Estimated by a model fitted to DFT

P63/mmc VP(10-10) on R3m KNO3(11-20) by ML-r2SCAN+rVV10 (remark: this method failed a lab check: work of separation) -> work of separation 0.55 J/m²
Co (0001)/GaN (112̄0) (wurtzite type) interface by ML-r2SCAN+rVV10 (remark: this method failed its lab check) -> work of separation 2.4 J/m²
CuTe (001) (Pmmn) on LuTaO₄ (010) (P2/c) by ML-r2SCAN+rVV10 (remark: this method failed a lab check: work of separation) -> work of separation 0.25 J/m²
TiN (001)/B-terminated TaB₂ (0001) (aluminium diboride type) interface by ML-r2SCAN+rVV10 (remark: this method has passed no lab check, and failed one on pairs that react) -> work of separation 1.99 J/m²
Cmcm HfGe2(010) on Fm-3m NaCl(100) by ML-r2SCAN+rVV10 (remark: this method failed a lab check: work of separation) -> work of separation 0.25 J/m²
Fd-3m LaMg2(111) on Pm-3n Cr3Si(111) by ML-r2SCAN+rVV10 -> work of separation 3.17 J/m²
FeNi₃ (100) (Pm3̄m) on B (101̄1) (R3̄m) by ML-r2SCAN+rVV10 (remark: this method failed a lab check: work of separation) -> work of separation 4.69 J/m²
AgScSe₂ (0001) (P3̄m1) on BaPdS₂ (010) (Cmcm) by ML-r2SCAN+rVV10 -> work of separation 1.25 J/m²
Pt₃Ge (101) (I4/mcm) on LaPt₂ (111) (Fd3̄m) by ML-r2SCAN+rVV10 -> work of separation 3.67 J/m²
BaNbO₃ (110) (Pm3̄m) on Cu₂S (101) (P4₃2₁2) by ML-r2SCAN+rVV10 (remark: this method failed a lab check: work of separation) -> work of separation 1.21 J/m²
PbSe (100) (Fm3̄m) on Cu₂WS₄ (001) (I4̄2m) by ML-r2SCAN+rVV10 -> work of separation 0.31 J/m²
CuAl₂ (110) (I4/mcm) on Bi₄Se₃ (0001) (R3̄m) by ML-r2SCAN+rVV10 -> work of separation 0.71 J/m²
P-4m2 AlInAs2(001) [zincblende (100)] on Pnma CaZrO3(010) by ML-r2SCAN+rVV10 -> work of separation 1.22 J/m²
RuB₂ (110) (Pmmn) on Si (100) (Fd3̄m) by ML-r2SCAN+rVV10 (remark: this method failed a lab check: work of separation) -> work of separation 2.37 J/m²
Rh (100) (Fm3̄m) on RbHoS₂ (101̄4) (R3̄m) by ML-r2SCAN+rVV10 (remark: this method failed a lab check: work of separation) -> work of separation 1.71 J/m²
P212121 BaSiO3(001) on P42/mnm SnO2(101) by ML-r2SCAN+rVV10 -> work of separation 1.6 J/m²
I41/amd Mo2N(001) on P3121 BaZnO2(10-12) by ML-r2SCAN+rVV10 (remark: this method failed a lab check: work of separation) -> work of separation 1.82 J/m²
TiN (001)/Pd₂Si (0001) (Fe2P type) interface by ML-r2SCAN+rVV10 (remark: this method has passed no lab check, and failed one on pairs that react) -> work of separation 1.98 J/m²
ScPdSb (110) (F4̄3m) on Mg₂Ge (110) (Fm3̄m) by ML-r2SCAN+rVV10 -> work of separation 1.99 J/m²
BeSiN₂ (010) (Pna2₁) on InSe (0001) (P6₃/mmc) by ML-r2SCAN+rVV10 -> work of separation 0.38 J/m²
LaBO₃ (011) (Pnma) on Bi₂GeTe₄ (0001) (R3̄m) by ML-r2SCAN+rVV10 -> work of separation 0.3 J/m²
I4/m Ta4N5(001) on P42/mnm IrO2(110) by ML-r2SCAN+rVV10 -> work of separation 3.81 J/m²
Tl (0001)/CaMoO₄ (001) (scheelite type) interface by ML-r2SCAN+rVV10 (remark: this method failed a lab check: a work of adhesion's change between two substrates) -> work of separation 0.4 J/m²
Rh (111)/B-terminated ReB₂ (0001) (rhenium diboride type) interface by ML-r2SCAN+rVV10 (remark: this method has passed no lab check, and failed one on pairs that react) -> work of separation 4.05 J/m²
Mg₃Sb₂ (0001) (P3̄m1) on LaAlO₃ (110) (Pm3̄m) by ML-r2SCAN+rVV10 -> work of separation 1.25 J/m²
ScGe₂ (010) (Cmcm) on RbO (011) (Immm) by ML-r2SCAN+rVV10 (remark: this method failed a lab check: work of separation) -> work of separation 0.53 J/m²
YPd₃ (100) (Pm3̄m) on Ag (100) (Fm3̄m) by ML-r2SCAN+rVV10 -> work of separation 3.2 J/m²
Ni₂Si (100) (Pnma) on SnSe (100) (Pnma) by ML-r2SCAN+rVV10 (remark: this method failed a lab check: work of separation) -> work of separation 1.46 J/m²
Cr₃C (010) (Pnma) on SrHg (110) (Pm3̄m) by ML-r2SCAN+rVV10 -> work of separation 2.6 J/m²
SnF₄ (001) (I4/mmm) on SrZn₂P₂ (101̄1) (P3̄m1) by ML-r2SCAN+rVV10 -> work of separation 0.68 J/m²
WN (0001) (P6̄m2) on V₃Ge (110) (Pm3̄n) by ML-r2SCAN+rVV10 -> work of separation 6.79 J/m²
CuAl (112̄) (C2/m) on CuInSe₂ (101) (I4̄2d) by ML-r2SCAN+rVV10 (remark: this method failed a lab check: work of separation) -> work of separation 1.28 J/m²